A fitted model's guesses for real and hypothetical materials:

ML-HSE06 run on orthorhombic scandium aluminate (space group #62), Pd substituting for O (remark: further charges may be stable) finished: E(+1/0) - E_VBM = 3.13 eV
ML-r2SCAN run on amorphous Sr48Si42Sc10 oxynitride with 41% N (remark: a learned potential made the glass) finished: ε_s = 12.4
ML-r2SCAN+rVV10 with HSE06 band edges run on CaMoO4 (101) (I41/a)/Si (111) (Fd-3m) junction, coincidence cell 3 finished: valence-band offset (CaMoO4 minus Si) = -3.87 eV
ML-r2SCAN+rVV10 with HSE06 band edges run on WSSe monolayer (S side down) on a PtTe electrode (remark: this method failed a lab check) finished: n-type barrier height = 0.82 eV
ML-r2SCAN+rVV10 run on ZnIn2Se4 (100) (I-4) grown on Ga2AsP (001) (P-4m2) [zincblende (100)] (remark: this method failed a lab check) finished: work per unit area to separate the interface into two free surfaces = 0.64 J/m^2
ML-r2SCAN+rVV10 with HSE06 band edges run on K (110) bonded to SnO2 (100) finished: n-type barrier height = -0.74 eV
ML-r2SCAN+rVV10 with HSE06 band edges run on Pt3Sn (111) bonded to baddeleyite-structured ZrO2 (−111) finished: n-type barrier height = 2.02 eV
ML-r2SCAN with hybrid band edges run on a-Nd0.9N0.1O1.5/MoS2 monolayer gate stack (remark: a learned potential made the glass; this method failed a lab check; 4f levels left out) finished: ΔE_c (barrier for electrons) = 3.29 eV
ML-r2SCANh run on triclinic DyPaWS3O4 (space group #2) finished: E_form = -2.62 eV/atom
ML-HSE06 + spin-orbit coupling run on interface of In0.0625Al0.9375P with GaAs0.6875Sb0.3125, pseudomorphic on InP(001) (remark: this method failed a lab check) finished: conduction-band offset (GaAs0.6875Sb0.3125 minus In0.0625Al0.9375P) = 0.05 eV
ML-HSEsol run on Na9SbAs2Se12 (space group C2/m) (remark: without LO-TO splitting) finished: maximum zone-center phonon frequency (no LO-TO splitting) = 288 1/cm
ML-r2SCAN with hybrid band edges run on amorphous Hf0.9Si0.1O1.45N0.36 on 4H-SiC (remark: a learned potential made the glass; this method failed a lab check) finished: ΔE_c (barrier for electrons) = 0.59 eV
ML-r2SCAN+U run on monoclinic K4Ce2Mn2Cl9F6 (space group #5) finished: E_form = -2.81 eV/atom
ML-r2SCAN run on V14WFe (space group Cmmm) finished: plasma energy ħω_p = 5.12 eV
ML-HSE06 run on rhombohedral Rb3Li4Np3S6O26 (space group #148) finished: electronic part of the relative permittivity (ε_el) = 2.67
ML-r2SCAN with HSE06 band edges run on Nb2Ir2GaSb (space group I-42d), C on Sb's site, in the growth that favours it most (remark: further charges may be stable) finished: defect formation energy E^f for a mid-gap Fermi level = 5.70 eV